Approximate values from a learned model for possibly hypothetical materials.

Calculations on Pt2Ga2Cd3Sr6O16 (No. 167) with ML-r²SCAN yield a static dielectric constant of 15.0.